A fitted model's guesses for real and hypothetical materials (not first-principles results):

With ML-r2SCAN, we obtain for Sr3W2O9 (R-3c) an εs of 18.3. Calculations on SrGeTeO6 (P312) with ML-r2SCAN yield an εs of 9.0. Calculations on Sr3Mn2SnPt2O12 (R32) with ML-r2SCAN+U, with HSE06's ε∞ yield an εs of 13.0. With ML-r2SCAN, we obtain for In3PS3 (Pmn21) an εs of 11.3. Calculations on SiGe2W3O15 (Cm) with ML-HSE06 yield an εs of 16.2. With ML-r2SCAN+U, with HSE06's ε∞, we obtain for Rb5Fe3Y2O10 (P1) an εs of 12.2. Calculations on Ga4Ho2O9 (Pbam) with ML-r2SCAN yield an εs of 13.7. With ML-r2SCAN and r2SCAN+rVV10, we obtain for FrRb3S2 (P-4m2) an εs of 6.9. With ML-r2SCAN+U and HSE06, we obtain for FeInCr2O8 (C2/m) an εs of 13.3. Calculations on SrPtO3 (Cmcm) with ML-r2SCAN yield an εs of 11.8. Calculations on WTeO6 (R-3) with ML-r2SCAN yield an εs of 45.0. With ML-r2SCAN and r2SCAN+rVV10, we obtain for AlFeAs3Se8 (P2_1/m) an εs of 20.7. Calculations on TiSn6F16 (C2/c) with ML-r2SCAN and r2SCAN+rVV10 yield an εs of 21.8. Calculations on BaRhTeO6 (P312) with ML-r2SCAN and HSE06 yield an εs of 10.3. Calculations on Mg4ZnGe3O11 (P-1) with ML-r2SCAN yield an εs of 8.3. With ML-r2SCAN, we obtain for Mg2TaAl4Sb7O28 (R3) an εs of 12.0.